ML estimates for materials that may not exist (not simulated directly)

tetragonal BaCuGe3 in I4mm, tetragonal, (110) face
functional: ML-RPBE
E_ad of H using RPBE: -0.05 eV

non-crystalline AlBSiON (25.6 at.% Al, 11 at.% B, 7.5 at.% Si, 28 at.% O and 28 at.% N)
functional: ML-r2SCAN meta-GGA
remark: a learned potential made the glass
static dielectric constant: 8.1

monoclinic CaY2HfSe6 in C2/m, monoclinic, point defect Al_{Hf}, at the allowed chemical potentials that minimize its formation energy
functional: ML-r2SCAN with HSE06 band edges
remark: further charges may be stable
midgap formation energy: 0.63 eV

hexagonal Al5NiPtAu in P-6, hexagonal
functional: ML-r2SCAN meta-GGA
estimated VBM–CBM gap: 0.00 eV

R-3 Pd20Te7(10-11) on Fm-3m ZrO2(111)
functional: ML-r2SCAN+rVV10 with HSE06 band edges
remark: this method failed a lab check
electron barrier height: 1.65 eV

rhombohedral BaHf4(AsO4)6 in R-3, rhombohedral, 300 K
functional: ML-r2SCAN meta-GGA
monoisotopic lattice thermal conductivity: 0.97 W/(m K)

cubic HfPdCuIn in F-43m, cubic
functional: ML-r2SCAN meta-GGA
plasma energy ħω_p: 4.33 eV

Mo2N (101) (anti-anatase structure) with a Pd (111) overlayer
functional: ML-r2SCAN+rVV10
remark: this method failed a lab check
work of separation: 3.55 J/m2